Surrogate-model predictions

At the ML-estimated hybrid DFT (HSE06) level, a K_{i}-Y_{Hf} pair in monoclinic HfO2 shows a binding energy Eb ((Y_{Hf}-K_{i})⁰ formed from Y_{Hf}⁻¹ + K_{i}⁺¹, positive = bound) of 0.35 eV.
According to ML-predicted hybrid DFT (HSE06), a Fe_{i}-Mg_{Ga} pair in cubic GaAs has a binding energy Eb (EF at the VBM, positive = bound) of 0.5 eV.
At the ML-estimated DFT (r2SCAN) level, migration of the Mn interstitial in rhombohedral LaAlO3 in R-3c (2+ charge state) shows a migration barrier of 1.4 eV.
According to ML-predicted hybrid DFT (HSE06), a Mn_{i}-Y_{C} pair in 4H-SiC in P63mc has a binding energy Eb ((Y_{C}-Mn_{i})⁺³ formed from Y_{C}⁺¹ + Mn_{i}⁺², positive = bound) of 0.8 eV.
According to ML-estimated hybrid DFT (HSE06), a Sb_{Al}-F_{O} pair in corundum (Al2O3) (remark: shallow levels aren't counted) has a trap level Et − Ev (-1/-3) of 7.2 eV.
According to ML-estimated hybrid DFT (HSE06), Zn on Ge's site next to interstitial O in diamond-cubic Ge in Fd-3m has a binding energy Eb (EF at the VBM, positive = bound) of 0.21 eV.
At the ML-predicted hybrid DFT (HSE06) level, C on Si's site next to Se on O's site in α-quartz SiO2 in P3221 (remark: shallow levels aren't counted) shows a trap level Et − Ev (+1/0) of 1.94 eV.
According to ML-estimated hybrid DFT (HSE06), a Sn_{Si}-As_{Si} pair in hafnon (HfSiO4) has a binding energy Eb ((As_{Si}-Sn_{Si})⁻¹ formed from As_{Si}⁻¹ + Sn_{Si}⁰, positive = bound) of 0.2 eV.
At the ML-hybrid DFT (HSE06) level, a Zr_{Mg}-Ga_{Mg} pair in periclase (MgO) shows a binding energy Eb (EF at the CBM, positive = bound) of 0.58 eV.
At the surrogate hybrid DFT (HSE06) level, a Li_{i}-Mo_{Sc} pair in cubic Sc2O3 in Ia-3 shows a binding energy Eb ((Mo_{Sc}-Li_{i})⁻¹ formed from Mo_{Sc}⁻² + Li_{i}⁺¹, positive = bound) of 1.15 eV.
According to ML-predicted hybrid DFT (HSE06), a Zn_{Al}-C_{N} pair in wurtzite AlN (remark: shallow levels aren't counted) has a trap depth Ec − Et (-1/-2) of 2.7 eV.
According to estimated hybrid DFT (HSE06), migration of the Ti interstitial in zincblende CdTe in F-43m (neutral charge state) has a migration barrier of 0.93 eV.